Formula & Space group & System & Method & Remark & Result \\
\hline
PtBr2F2 & P2_1/c, #14 & - & ML-r2SCAN+rVV10 & - & mh* 2.99 m₀ \\
PbZnSe2 & Cm, #8 & vanadium dopant on a Pb site, at the chemical potential limit most favorable to the defect & ML-r2SCAN+rVV10 with HSE06 band edges & further charges may be stable & formation energy for EF in the middle of the band gap 1.11 eV \\
HgIn(01-12) (R-3m) covered by LaZn5(0001) (P6/mmm) & - & - & ML-r2SCAN+rVV10 & this method failed a lab check & interfacial work of separation 1.81 J/m² \\
BaNb2O6 & Cm, #8 & - & ML-PBE0 & - & total (electronic + ionic) dielectric constant 66 \\